Estimates for ideal, clean interfaces

hexagonal V2AlC (0001) on top of hexagonal Nd (0001); ML-predicted r2SCAN+rVV10; work of separation W_sep 3.2 J/m2
cubic CoSi2 (110) on top of CsCl-type TbZn (110); ML-predicted r2SCAN+rVV10; work of separation W_sep 3 J/m2
orthorhombic perovskite SrRuO3 (100) on top of L12 VIr3 (110); ML-predicted r2SCAN+rVV10; work of separation W_sep 3.6 J/m2
α-Pt2Si (100) on top of antiperovskite Ti3InN (100); ML-predicted r2SCAN+rVV10; work of separation W_sep 3.4 J/m2
cubic TiRu (100) on top of monoclinic Nb6C5 (021); ML-predicted r2SCAN+rVV10; work of separation W_sep 3.9 J/m2
cubic LaPb3 (100) on top of tetragonal Nb3B2 (100); ML-predicted r2SCAN+rVV10; work of separation W_sep 2.3 J/m2
hexagonal Ti (0001) on top of hexagonal Ni3N (0001); ML-predicted r2SCAN+rVV10; work of separation W_sep 6.2 J/m2
Fm-3m ZrB12(100) on Fm-3m LaN(100); ML-predicted r2SCAN+rVV10 (remark: this method failed a lab check: work of separation); work of separation W_sep 3.5 J/m2
cubic TiN (100) on top of C49 ZrSi2 (021); ML-predicted r2SCAN+rVV10; work of separation W_sep 1.5 J/m2
hexagonal Cd (10-10) on top of rhombohedral CuInO2 (11-20); ML-predicted r2SCAN+rVV10 (remark: this method failed a lab check: work of separation); work of separation W_sep 1.2 J/m2
Ni (111)/CaO (110) interface; ML-predicted r2SCAN+rVV10 (remark: this method failed a lab check: a work of adhesion's change between two substrates); work of separation W_sep 1.7 J/m2
tetragonal WSi2 (001) on top of orthorhombic Nb3B4 (101); ML-predicted r2SCAN+rVV10; work of separation W_sep 4.1 J/m2
hexagonal Pm (0001) on top of MoSi2-type OsAl2 (001); ML-predicted r2SCAN+rVV10 (remark: this method failed a lab check: work of separation); work of separation W_sep 3 J/m2
hexagonal PtSn (10-10) on top of tetragonal MnPd (001); ML-predicted r2SCAN+rVV10; work of separation W_sep 2.9 J/m2
orthorhombic Cu3Sn (021) on top of orthorhombic TaNi3 (010); ML-predicted r2SCAN+rVV10; work of separation W_sep 3.6 J/m2
fcc Pd (100) on top of cubic Cu3TaS4 (100); ML-predicted r2SCAN+rVV10 (remark: this method failed a lab check: work of separation); work of separation W_sep 1.6 J/m2
cubic Ir (111) on top of rhombohedral RbLuS2 (10-14); ML-predicted r2SCAN+rVV10 (remark: this method failed a lab check: work of separation); work of separation W_sep 1.3 J/m2
bct Pa (101) on top of cubic ThN (100); ML-predicted r2SCAN+rVV10; work of separation W_sep 3.1 J/m2
Fe (110)/B-terminated ZrB2 (0001) interface; ML-predicted r2SCAN+rVV10 (remark: this method has passed no lab check, and failed one on pairs that react); work of separation W_sep 5.3 J/m2
hexagonal Nb5N6 (10-12) on top of orthorhombic SrSn (010); ML-predicted r2SCAN+rVV10; work of separation W_sep 1.2 J/m2
cubic LuPd (110) on top of cubic FeNi3 (100); ML-predicted r2SCAN+rVV10; work of separation W_sep 3.8 J/m2
hexagonal TiB2 (10-11) on top of cubic InP (110); ML-predicted r2SCAN+rVV10 (remark: this method failed a lab check: work of separation); work of separation W_sep 1.7 J/m2
tetragonal CuAl2 (110) on top of trigonal Ge2Sb2Te5 (0001); ML-predicted r2SCAN+rVV10 (remark: this method failed a lab check: work of separation); work of separation W_sep 0.6 J/m2
MAX-phase Ti2AlN (10-10) on top of fluorite ThO2 (111); ML-predicted r2SCAN+rVV10 (remark: this method failed a lab check: work of separation); work of separation W_sep 0.8 J/m2
hexagonal Ti2GaC (0001) on top of rhombohedral BaTiO3 (11-20); ML-predicted r2SCAN+rVV10 (remark: this method failed a lab check: work of separation); work of separation W_sep 2.6 J/m2
hexagonal YGa2 (10-11) on top of tetragonal CdGeAs2 (100); ML-predicted r2SCAN+rVV10 (remark: this method failed a lab check: work of separation); work of separation W_sep 1.4 J/m2
CsCl-type LiTl (100) on top of SiO2 (001) [P4_12_12]; ML-predicted r2SCAN+rVV10 (remark: this method failed a lab check: work of separation); work of separation W_sep 2.3 J/m2
Immm Ti3B4(001) on Pnma Co2Si(100); ML-predicted r2SCAN+rVV10; work of separation W_sep 5.6 J/m2
P6/mmm LaZn5(11-21) on F-43m BAs(100); ML-predicted r2SCAN+rVV10 (remark: this method failed a lab check: work of separation); work of separation W_sep 2.2 J/m2
Sc (0001)/YPO4 (100) interface; ML-predicted r2SCAN+rVV10 (remark: this method failed a lab check: a work of adhesion's change between two substrates); work of separation W_sep 1.5 J/m2
C2/c Cu6Sn5(001) on Fm-3m PbSe(110); ML-predicted r2SCAN+rVV10 (remark: this method failed a lab check: work of separation); work of separation W_sep 1 J/m2
rhombohedral NiS (02-21) on top of tetragonal Na2HgO2 (110); ML-predicted r2SCAN+rVV10 (remark: this method failed a lab check: work of separation); work of separation W_sep 0.6 J/m2